Estimates for ideal, clean interfaces

We ran ML-estimated r2SCAN+rVV10 on a film of P-6m2 WN (10-12) on Cmcm ZrSi2 (021) and found that its work of separation is 3.89 J/m².